These calculated values have been blurred a little, so none is exact.

The approximate r2SCAN upper bound to the energy barrier for migration in three dimensions for O migration by the interstitial mechanism in YF3 (Pnma, orthorhombic, charge -2) is about 1.15 eV.
Going by approximate dielectric-dependent hybrid with spin–orbit coupling, the band offset CBM(second layer) − CBM(first layer) for K0.5Na0.5Nb0.5Sb0.5O3/SrHfO3 (substrate: La0.5Y0.5ScO3(001)) (remark: this method failed a lab check: barrier for electrons) should be 1.4 eV.
Approximate HSE06 predicts the (+4/+2) defect level above the top of the valence band for a magnesium dopant on a zirconium site neighboring a carbon dopant on an oxygen site in monoclinic O2Zr (P21/c) to be 2.56 eV.
Our approximate r2SCAN+rVV10 with HSE06 band edges estimate of the band offset CBM(top layer) − CBM(bottom layer) for a LaOBr/MoSe2 heterobilayer is about 1.22 eV.
The work of interfacial separation obtained with approximate r2SCAN+rVV10 for orthorhombic V2MoO8(100) on top of tetragonal LaCuOSe(101) is about 1.2 J/m^2.
The predicted (+2/+1) defect level below the bottom of the conduction band for oxygen at an interstitial site neighboring a scandium dopant on a silicon site in 4H-CSi (remark: at or just beyond a band edge in HSE06), using approximate HSE06, is about 2.78 eV.
For the ΔE relative to the closest pair (lowest found, q = 0, d = 5.55 Å) of an antimony dopant on a silicon site neighboring a boron dopant on a silicon site in zinc blende Si0.5Ge0.5 (F-43m, ordered arrangement of the alloy atoms), approximate r2SCAN yields 0.17 eV.
